crystal, space group, theory, result
Ge1 In1 Pd4 Sn1 Zn1, P2_1/m, ML-r²SCAN, E_f -0.45 eV atom⁻¹
Bi2 F12 K2 Li1 Rh1, Cm, ML-r²SCAN+rVV10, estimated electronic band gap 2.59 eV